tetragonal Hf2Si(211) grown on cubic AlSb(110) was studied in ML-r²SCAN+rVV10 (remark: this method failed a lab check), where its work of interfacial separation equals 1.92 J/m2. Within ML-r²SCAN+rVV10, Pm-3m TlBr(100) on I-42m Cu2CdSnS4(001) (remark: this method failed a lab check) is found to have a work of interfacial separation of 0.40 J/m2. Within ML-r²SCAN+rVV10, Fm-3m KF(100) on Pnma GaO2H(100) (remark: this method failed a lab check) is found to have a work of interfacial separation of 0.43 J/m2. trigonal La2O3(0001) grown on orthorhombic La4O4Se3(100) was studied in ML-r²SCAN+rVV10 (remark: this method failed a lab check), where its work of interfacial separation equals 0.92 J/m2. cubic SnF3(100) grown on cubic TiW(100) [bcc (100)], fit 3 was studied in ML-r²SCAN+rVV10 (remark: this method failed a lab check), where its work of interfacial separation equals 2.79 J/m2. P63/mmc PtSb(10-11) on R-3m CuGaO2(11-20) was studied in ML-r²SCAN+rVV10 (remark: this method failed a lab check), where its work of interfacial separation equals 1.20 J/m2. cubic Cu(100) grown on tetragonal Cs2HgO2(001) was studied in ML-r²SCAN+rVV10 (remark: this method failed a lab check), where its work of interfacial separation equals 0.31 J/m2. rhombohedral ZnPdF6(01-12) grown on hexagonal V2AlC(0001) was studied in ML-r²SCAN+rVV10 (remark: this method failed a lab check), where its work of interfacial separation equals 5.51 J/m2. Within ML-r²SCAN+rVV10, P63/mmc Ru(10-11) on I4/mcm RbN3(100) (remark: this method failed a lab check) is found to have a work of interfacial separation of 0.95 J/m2. Within ML-r²SCAN+rVV10, tetragonal Pd4Se(001) grown on tetragonal SrGa4(103) (remark: this method failed a lab check) is found to have a work of interfacial separation of 3.42 J/m2. Within ML-r²SCAN+rVV10, orthorhombic AlTaO4(010) grown on cubic Si(110) (remark: this method failed a lab check) is found to have a work of interfacial separation of 1.16 J/m2. Within ML-r²SCAN+rVV10, rhombohedral PtCoO2(0001) grown on hexagonal InGaO3(10-12) (remark: this method failed a lab check) is found to have a work of interfacial separation of 3.17 J/m2.